Values estimated by a neural network for real and hypothetical materials:

When glassy B$_{61}$N$_{4}$H$_{35}$ (density 2.025 g/cm³) is calculated with ML-r²SCAN+rVV10 (remark: a learned potential made the glass), the formation energy is 0.04 eV/atom. We ran ML-r²SCAN+rVV10 on glassy Mg$_{83}$H$_{17}$ (density 2.329 g/cm³) (remark: a learned potential made the glass) and found that its formation energy is 0.08 eV/atom.